Machine-learning estimates, not calculations

formula & symmetry & system & theory & remark & result \\
\hline
bixbyite In2O3 & - & V_In vacancy beside sulfur substituting for oxygen & surrogate HSE06 & shallow levels aren't counted & +3/+2 ionization level above the VBM 1.68 eV \\
SiC & P63mc & substitutional Ti on the Si sublattice diffusing with a Si vacancy with charge 0, 4H & estimated r2SCAN & - & migration enthalpy 5.37 eV \\
wurtzite GaN & - & Ni_Ga bound to a nearest-neighbour Ga vacancy in the -2 charge state & ML-predicted r2SCAN & - & long-range migration barrier 2.23 eV \\
In0.5Ga0.5As, with In and Ga in alternate (001) planes (the real alloy is mostly random) & - & Fe_int^+3 & ML-HSE06 & - & migration barrier 0.89 eV \\
anatase TiO2 & - & vacancy of Ti next to interstitial Fe & ML-HSE06 & shallow levels aren't counted & transition level above valence band (+2/-1) 1.61 eV \\
w-AlN & - & In_Al substitutional defect as a nearest neighbour of substitutional P on the N site & ML-HSE06 & - & association energy for In_Al(0) + P_N(0) → In_Al–P_N(0) -0.05 eV \\
AlAs & - & +1 state of mobile interstitial Ru, zinc-blende & ML-predicted r2SCAN & - & migration barrier 0.82 eV \\
BAs & F-43m & Si in interstitial configuration, q = +2, zinc-blende & ML-estimated r2SCAN & - & migration barrier 1.57 eV \\
θ-Al2O3 & - & N at an O site paired with interstitial Cu & surrogate HSE06 & - & binding energy of the neutral pair 4.87 eV \\
monoclinic HfO2 & - & substitutional nitrogen on the oxygen sublattice beside a Fe_Hf substitution & ML-estimated HSE06 & shallow levels aren't counted & position of the +3/+2 level above the VBM 1.39 eV \\
orthorhombic NiSi & - & Sn_Si with a neighbouring V_Si & estimated r2SCAN & - & activation energy for migration 1.76 eV \\
bulk hexagonal BN & - & C on the N sublattice with interstitial Fe as its nearest neighbour & surrogate HSE06 & shallow levels aren't counted & 0/-1 level, VBM-referenced 5.01 eV \\
2H-MoS2 & P63/mmc & one Li atom in place of a host Mo atom next to P on the Mo sublattice & ML-estimated HSE06 & shallow levels aren't counted & 0/-1 level, VBM-referenced 0.3 eV \\
SiGe, ordered as zinc blende (the real alloy is random) & - & Ge_i-K_i pair & estimated HSE06 & shallow levels aren't counted & E_C − ε(+3/+1) 1 eV \\
quartz-type GeO2 & - & one Li atom in an interstitial position and Na occupying one Ge site side by side & ML-HSE06 & - & binding energy for Na_Ge(0) + Li_i(+1) → Na_Ge–Li_i(+1) 1.18 eV \\
beta-Si3N4 & P63/m & Zr on the Si sublattice immediately neighbouring an interstitial O atom & ML-HSE06 & - & binding energy (positive if they attract) (between neutral defects) 0.95 eV \\
HfZrO4 & Pc & interstitial Cu next to interstitial H, an ordered alloy & estimated HSE06 & shallow levels aren't counted & CBM-referenced depth of ε(0/-2) 0.69 eV \\
HfSiO4 & I41/amd & nearest-neighbor pair of Ge in place of one Si atom and C replacing an O atom & estimated HSE06 & - & complex binding energy with E_F at mid-gap 0.73 eV \\
m-ZrO2 & - & complex of C at an O site and Sn substituting for Zr & estimated HSE06 & shallow levels aren't counted & ε(+2/-2) referenced to the valence band edge 3.06 eV \\
crystalline InGaZnO4, with Ga and Zn ordered in rows & - & single O vacancy immediately neighbouring La on the Ga sublattice & surrogate HSE06 & - & binding energy (positive if they attract) (Fermi level at the conduction band's bottom) 0.39 eV \\
diamond cubic Si & Fd-3m & extra, interstitial chromium atom paired with an extra, interstitial lithium atom & ML-HSE06 & shallow levels aren't counted & position of the +2/+1 level above the VBM 0.63 eV \\
ZnSe & F-43m & migration of interstitial antimony, zinc-blende, charge +1 & ML-HSE06 & - & migration barrier 0.66 eV \\
tungstenite (WS2) & P63/mmc & Mg on W's site next to Zr on W's site & ML-predicted HSE06 & - & pair binding energy at total charge 0 0.82 eV \\
ZnTe & F-43m & Co on interstitial sites, q = +2, zinc-blende & estimated HSE06 & - & migration barrier 0.5 eV \\
wurtzite BeO & P63mc & nearest-neighbour configuration of substitutional Cl on the O site and Fe at a site normally held by Be & ML-estimated HSE06 & shallow levels aren't counted & +2/+1 charge-state transition energy above the VBM 2.45 eV \\
cuprite Cu2O & - & Ru atom at an interstitial site with charge +2 & surrogate r2SCAN & - & migration barrier 1.12 eV \\
rock-salt MgO & - & nearest-neighbour pair of the H interstitial and P substituting for Mg & estimated HSE06 & - & binding energy when E_F lies at the conduction band's bottom 2.02 eV \\
SnO2 & P42/mnm & migration of interstitial gallium, rutile, charge +1 & ML-predicted r2SCAN & - & migration energy 0.54 eV \\
diamond-cubic Ge & - & nearest-neighbour pair of one As atom in place of a host Ge atom and I substituting for Ge & estimated HSE06 & shallow levels aren't counted & +2/+1 level, VBM-referenced 0.52 eV \\
GaAs & F-43m & migration of interstitial tungsten, zinc-blende, charge +1 & surrogate r2SCAN & - & diffusion barrier 1.13 eV \\
monoclinic Ga2O3 & - & iron replacing a gallium atom beside boron replacing a gallium atom & ML-HSE06 & - & binding energy associated with B_Ga(0) + Fe_Ga(+1) → B_Ga–Fe_Ga(+1) 0.24 eV \\
alpha-quartz SiO$_2$ & - & vanadium in an interstitial position complexed with germanium incorporated on the silicon sublattice & ML-predicted HSE & - & pairing energy (Fermi level at the conduction band minimum, positive means attraction) 1.21 eV \\